Approximate values: calculated results with some random noise added.

The top of the highest hop in which the guest moves obtained with approximate r²SCAN for Sc migration by the vacancy mechanism in YOF (R-3m, rhombohedral, on Y's site, paired with a vacancy of Y, charge -3) is 2.8 eV.
The table lists the approximate r²SCAN top of the highest hop in which the guest moves for N migration by the vacancy mechanism in Ga2O3 (C2/m, β-phase, on O's site, paired with a vacancy of O, charge +1) as about 2.36 eV.
For the top of the highest hop in which the guest moves of vacancy-assisted diffusion of substitutional Pt on Mo sites in Mo, approximate r²SCAN yields about 0.82 eV.
Evaluating the top of the highest hop in which the guest moves for vacancy-assisted diffusion of substitutional C on O sites in monoclinic Al$_2$O$_3$ (C2/m, #12, θ-phase, -2 charge state) (remark: At the highest saddle the closed shell isn't the lowest electronic state) with approximate r²SCAN gives about 3.07 eV.
The approximate r²SCAN result for the top of the highest hop in which the guest moves of vacancy-assisted diffusion of substitutional Zn on Zr sites in cubic ZrN (Fm$\bar{3}$m, #225, rock-salt) (remark: The lowest form has the vacancy as far from the guest as the definition allows, so they may repel, and be kept together only by the definition) is about 0.60 eV.
For vacancy-assisted diffusion of substitutional B on La sites in trigonal La$_2$O$_3$ (P$\bar{3}$m1, #164, hexagonal, -3 charge state), the top of the highest hop in which the guest moves expected from approximate HSE06 is about 1.77 eV.
When vacancy-assisted diffusion of substitutional Zr on In sites in InP (-2 charge state) is treated with approximate HSE06, the top of the highest hop in which the guest moves is 0.87 eV.
The approximate r²SCAN number for the top of the highest hop in which the guest moves of vacancy-assisted diffusion of substitutional O on C sites in hexagonal SiC (P6$_3$mc, #186, 4H, +2 charge state) is about 2.43 eV.
Checked the approximate r²SCAN top of the highest hop in which the guest moves for Mo migration by the vacancy mechanism in NiSi2 (Fm-3m, fluorite-type, on Ni's site, paired with a vacancy of Ni) (remark: In r2SCAN the search met a form with two or more host atoms on other elements' sites, 2.7 eV under the path's top; The r2SCAN search in 96 sites also met a path whose top is at only about 2.5 eV) and got about 3.24 eV.
Note that the approximate r²SCAN top of the highest hop in which the guest moves for vacancy-assisted diffusion of substitutional Ru on Rh sites in Rh is about 1.90 eV.
At the approximate r²SCAN level, the top of the highest hop in which the guest moves for vacancy-assisted diffusion of substitutional Bi on C sites in cubic C (Fd$\bar{3}$m, #227, diamond-cubic, -1 charge state) (remark: r2SCAN's barrier changed by -0.99 eV from the smaller supercell to the larger, so it may not be converged in the cell's size) is about 10.5 eV.
The approximate HSE06 functional places the top of the highest hop in which the guest moves for Sn migration by the vacancy mechanism in GaP (F-43m, zinc-blende, on Ga's site, paired with a vacancy of Ga, charge -2) at 1.98 eV.
For vacancy-assisted diffusion of substitutional Fe on In sites in cubic In$_2$O$_3$ (Ia$\bar{3}$, #206, bixbyite, -3 charge state, unpaired electrons: 5), approximate HSE06 gives the top of the highest hop in which the guest moves as about 1.84 eV.
For Ta migration by the vacancy mechanism in TiO2 (I41/amd, anatase, on Ti's site, paired with a vacancy of Ti, charge -3) (remark: The r2SCAN search in 96 sites also met a path whose top is at only about 2.3 eV), the approximate HSE06 top of the highest hop in which the guest moves is 2.15 eV.
Within the approximate HSE06 approximation, the top of the highest hop in which the guest moves for vacancy-assisted diffusion of substitutional Zr on Al sites in rhombohedral Al$_2$O$_3$ (R$\bar{3}$c, #167, corundum, -2 charge state) takes the value about 1.92 eV.
